Q: What does ML-r2SCAN give for the (1 1 0) facet of Ca8PdPt5 (space group I-4)?
A: The E_surf is 0.8 J m⁻².

Q: What does ML-r2SCAN give for the (103) surface of K2Sn(SeO4)2·2H2O (space group P-1)?
A: The E_surf is 0.3 J m⁻².